monoclinic MgV₂Si₂₁O₄₈ (001) (space group C2); ML-r2SCAN+rVV10; valence band maximum below the vacuum level 7.4 eV
hexagonal VMo₃S₆ (112̄4) (space group P6₃22); ML-r2SCAN; work function φ 4.8 eV
Hf2InGa2Pd3N3 (space group Pmc21); ML-r2SCAN; enthalpy of formation -0.9 eV atom⁻¹
tetragonal Na₇ScS₂ (100) (space group P4₁2₁2); ML-r2SCAN+rVV10; surface energy 0.3 J/m²
cubic Au₁₁Sb₂As₂ (111) (space group Fd3̄m); an ML model of the study of adsorption in HSE06+D4 (starting from r2SCAN's structures); energy change on sulfur adsorption using the HSE06 hybrid functional with Grimme's D4 dispersion -0.6 eV
monoclinic Ni₂Pt₅Cu₂ (010) (space group C2/m); ML-r2SCAN; surface energy 2.0 J/m²
orthorhombic Sr₂NbN₃ (space group Fddd); ML-r2SCAN; enthalpy of formation -1.3 eV atom⁻¹
amorphous Ge48Si21S31; ML-r2SCAN+D3 (remark: a learned potential made the glass); formation energy per atom -0.1 eV atom⁻¹
triclinic LaMn₂SbTe₂S₁₂ (012̄) (space group P1), from the bulk band edges; ML-HSE06; valence band maximum below the vacuum level 6.0 eV
a-Se₆₁Si₂₈Ge₁₁; ML-r2SCAN+D3 (remark: a learned potential made the glass); predicted bandgap energy with band tails omitted 2.1 eV
hexagonal AlGa₃Sb₃As (112̄0) (space group P6₃mc); ML-r2SCAN; surface energy 0.6 J/m²
tetragonal Cu₂MoSe₄ (space group I4̄2m), point defect P_Mo; ML-r2SCAN with HSE06 band edges (remark: further charges may be stable); (0/−) CTL above the VBM 0.7 eV